Learned estimates of DFT results for known or invented materials (not calculations)

crystal	space group	theory	result
Zr₂FeTi₉	P4/mmm	ML-r²SCAN	K/μ 2.67
V₂GaCo₂OF₁₆	C222	ML-HSE06	estimated direct gap E_g^dir 2.71 eV